ML estimates for possibly hypothetical materials (not first-principles results)

## Al0.125Ga0.875P/Al0.625Ga0.375As0.4375Sb0.5625 on GaP0.9375Sb0.0625(110)
ML-HSE06 + spin-orbit coupling results
remark: this method failed a lab check
CBO (Al0.625Ga0.375As0.4375Sb0.5625 relative to Al0.125Ga0.875P): -0.5 eV

## GaAsSb (12.5% Sb)/InAlAs (6.25% In), (001) orientation, at the in-plane lattice constant of GaAs
ML-HSE06 + spin-orbit coupling results
remark: this method failed a lab check
CBO (In0.0625Al0.9375As relative to GaAs0.875Sb0.125): 0.2 eV

## GaAs/Al0.75Ga0.25As0.375P0.625 on In0.1875Ga0.8125As(001)
ML-HSE06 + spin-orbit coupling results
remark: this method failed a lab check
CBO (Al0.75Ga0.25As0.375P0.625 relative to GaAs): 0.0 eV

## InAlN (12.5% In)/InAlN (25% In), (0001) orientation, at the in-plane lattice constant of ZnO
ML-HSE06 + spin-orbit coupling results
remark: this method failed a lab check
CBO (In0.25Al0.75N relative to In0.125Al0.875N): -0.5 eV

## InAs/In0.1875Al0.8125As0.375Sb0.625 on GaSb(110)
ML-HSE06 + spin-orbit coupling results
remark: this method failed a lab check
CBO (In0.1875Al0.8125As0.375Sb0.625 relative to InAs): 1.3 eV

## In0.875Ga0.125As0.125P0.875/indium arsenide, (001) orientation, at the in-plane lattice constant of GaSb
ML-HSE06 + spin-orbit coupling results
remark: this method failed a lab check
CBO (InAs relative to In0.875Ga0.125As0.125P0.875): -0.4 eV

## AlPSb (56.25% Sb)/InAlAs (31.25% In), (001) orientation, at the in-plane lattice constant of GaAs0.258Sb0.742
ML-HSE06 + spin-orbit coupling results
remark: this method failed a lab check
CBO (In0.3125Al0.6875As relative to AlP0.4375Sb0.5625): 0.0 eV

## In0.625Ga0.375As0.8125P0.1875/InGaAs (50% In), (110) orientation, at the in-plane lattice constant of GaAs
ML-HSE06 + spin-orbit coupling results
remark: this method failed a lab check
CBO (In0.5Ga0.5As relative to In0.625Ga0.375As0.8125P0.1875): 0.0 eV